amorphous Sc0.6Ga0.4O1.5 on 4H-SiC | ML-r2SCAN with hybrid band edges (remark: a learned potential made the glass; this method failed a lab check) | CBO (Sc0.6Ga0.4O1.5 relative to 4H-SiC): 0.2 eV
P4/mbm Nb3B2(110) on P-6m2 WC(10-10) | ML-r2SCAN+rVV10 (remark: this method failed a lab check) | work of interfacial separation: 5.6 J m-2
(112)-oriented Sn7TeO16 surface in No. 71 | ML-DFT (r2SCAN) | surface energy per unit area: 1.0 J m-2
ZnO(10−10) (wurtzite type)–Al(001) interface | ML-r2SCAN+rVV10 with HSE06 band edges | Schottky barrier to the conduction band: -0.4 eV